Estimates, from a fitted model

For each compound: ML-estimated thermal conductivity [W m⁻¹ K⁻¹]; ML-estimated formation enthalpy [eV/atom]
Gd2Cu2O5 | 3.0, -2.46
calcium tin selenide (CaSnSe<sub>3</sub>) | 0.9, -1.11
potassium nickel phosphide (K<sub>3</sub>Ni<sub>3</sub>P<sub>4</sub>) | 13, -0.54
thallium aluminum telluride (TlAlTe<sub>2</sub>) | 0.61, -0.52
Ba4ErBi3O10 | 0.9, -2.42
ScCuSeO | 2.3, -2.06
MgCo1.77Ni0.23As2 | 12, -0.41
FeAs3 | 6.1, -0.21
CdCu<sub>3</sub>F<sub>14</sub>Sr<sub>3</sub> | 1.5, -2.96
calcium lead fluoride (Ca<sub>0.15</sub>Pb<sub>0.85</sub>F<sub>2</sub>) | 0.8, -2.62
ytterbium magnesium phosphide (YbMg<sub>2</sub>P<sub>2</sub>) | 4.1, -1.14
GeS<sub>0.1</sub>O<sub>0.9</sub> | 2.5, -1.27
AlNaS2 | 3.2, -1.47
TeMo3As2 | 8, -0.27
Pr2Yb2Lu2Si6O21 (C2/m) | 3.8, -3.52
ytterbium phosphide (Yb<sub>2</sub>P<sub>3</sub>) | 3.3, -1.19
CeAs<sub>4</sub>Te<sub>12</sub> (Im-3) | 0.62, -0.27
Ca-Ru-Bi compound CaRuBi | 7.8, -0.40
CBa<sub>2</sub> (P-3m1) | 1.6, -0.02
Zn<sub>0.92</sub>Mg<sub>0.08</sub>GeP<sub>2</sub> | 20, -0.29
GaN<sub>0.92</sub>O<sub>0.08</sub> | 41, -0.79
iron gallium oxide (Fe<sub>3</sub>Ga<sub>5</sub>O<sub>12</sub>) | 7.4, -2.04
CsHClF<sub>7</sub> | 0.66, -1.38
Mn4.8Rh0.2O8 | 3.9, -1.96